Estimates, from a fitted model

# ML-estimated bandgap [eV]; ML-estimated thermal conductivity [W/(m K)]; ML-estimated linear thermal expansion coefficient [×10⁻⁶ K⁻¹]; ML-estimated shear modulus [GPa]
Na3AgTe2, 2.3 0.9 28 11
Ca2CdTe7In4S6, 1.4 0.79 15 18
Co(GeP)3, 0.9 5.4 10 69
Cd0.8Zn0.2GeP2, 1.8 7.8 6.0 39
KSeS2N, 2.4 1.1 35 7.8
La3GdPb4O10, 3.2 1.1 12 33
NaNdGa3.6In0.4S8, 3.0 1.1 11 21
SrIn2P3.8I0.2O14, 4.3 2.7 10 41